Q: What does ML-r²SCAN give for Ta2PrN2 (R-3m, rhombohedral)?
A: The single-crystal elastic constant C44 is 122 GPa.

Q: What does ML-r²SCAN give for In5GaAg2Ge2S6 (R-3, rhombohedral)?
A: The single-crystal elastic constant C44 is 22 GPa.

Task: estimate the ML-r2SCAN+U result for BaSm2Al2O7 (I4/mmm, tetragonal).
Answer: single-crystal elastic constant C44 115 GPa

Q: What does ML-r²SCAN give for Zr2Ti2MoP2Ru (Amm2, orthorhombic)?
A: The single-crystal elastic constant C44 is 92 GPa.

Q: What does ML-r²SCAN give for W5Zr3N8 (R-3m, rhombohedral)?
A: The single-crystal elastic constant C44 is 161 GPa.

Q: What does ML-r²SCAN give for Ag3Cu3In2Al (P-62m, hexagonal)?
A: The single-crystal elastic constant C44 is 36 GPa.

Task: estimate the ML-r²SCAN result for Zr3Ru2Ir (P4/mmm, tetragonal).
Answer: single-crystal elastic constant C44 63 GPa

Q: What does ML-r²SCAN give for V4SiC2As (P-6m2, hexagonal)?
A: The single-crystal elastic constant C44 is 175 GPa.